Neither calculated nor measured, every value below is a machine-learned model's estimate of what the named method would find. Some random noise has been added.

The estimated HSE06 pairing energy (neutral pair from neutral constituents, positive = bound) for a nearest-neighbor W_B–Al_i pair in zinc blende BAs is 0.3 eV.
Note that the estimated HSE06 binding energy (positive if they attract) (between neutral defects) for the C-Li pair (C_O–Li_Al) in θ-alumina is 2.1 eV.
Estimated HSE06 predicts the complex binding energy (neutral pair from neutral constituents, > 0 is attractive) for a complex of vanadium in an interstitial position and oxygen in an interstitial position in 2H-tungsten(IV) selenide (P63/mmc) to be 2.5 eV.
According to estimated HSE06, the E_bind (energy released on pairing) for neutral pair from neutral constituents for the Ag_{Al}–Sc_{Al} complex in AlAs equals about 0.21 eV.
Next is Pd on Ge's site next to interstitial H in alpha-quartz GeO2 (P3121), where estimated HSE06 puts the E_bind for neutral pair from neutral constituents (> 0 is attractive) at about 4.6 eV.
The pairwise binding energy for the nitrogen adatom with one nickel atom adsorbed on the sheet as its nearest neighbour in single-layer WSe2 (remark: all defects neutral), according to estimated HSE06, is 2.82 eV.
System: As on In's site next to H on P's site in zinc-blende InP (F-43m); functional: estimated HSE06; binding energy (positive if they attract) (between neutral defects): 2.1 eV.
We report the estimated HSE06 complex binding energy (neutral defects, positive = bound) for the S<sub>C</sub>-Ba<sub>Si</sub> associate in zincblende silicon carbide as about 2.6 eV.
Note on a vacant gallium site paired with gallium-site cadmium in gallium phosphide: complex binding energy (> 0 is attractive) for neutral defects with estimated HSE06 is 0.7 eV.
For a system consisting of the Pt_i-Zn_i complex in zinc telluride, the estimated HSE06 complex binding energy (neutral pair from neutral constituents, positive if bound) is 1.1 eV.
The defect-pair binding energy (all species neutral, positive for attraction) for a complex of an added vanadium atom on top of the layer and an added chlorine atom on top of the layer at nearest-neighbour separation in single-layer MoSe2, according to estimated HSE06, is 3.2 eV.
For S on As's site next to Si on Al's site in zinc-blende AlAs (F-43m), the estimated HSE06 binding energy of the complex for neutral pair from neutral constituents (energy cost of separating the pair) is 0.0 eV.
Here the binding energy (positive if they attract) (between neutral defects) for a defect pair of the copper interstitial and the chlorine interstitial in tetragonal GeO2 is given by estimated HSE06 as about 2.19 eV.
For a defect pair of F replacing O and P replacing Si in sinoite (disilicon dinitride oxide), the binding energy of the complex (neutral defects, positive = bound) expected from estimated HSE06 is 1.1 eV.
Method: estimated HSE06; property: pairing energy (isolated neutral defects minus neutral pair, positive if bound); structure: a defect pair in single-layer MoSe2 with an added chromium atom on top of the layer next to tungsten at a site normally held by Mo; value: 1.3 eV.
In the estimated HSE06 description of zinc substituting for W and rhenium at a site normally held by W in adjacent positions in the single-layer WS2 lattice, the defect-pair binding energy (all species neutral, positive for attraction) is about 1.15 eV.
The pairing energy for neutral pair from neutral constituents (energy cost of separating the pair) that estimated HSE06 assigns to interstitial Cl next to interstitial Zn in anatase TiO2 (I41/amd) is 3.11 eV.
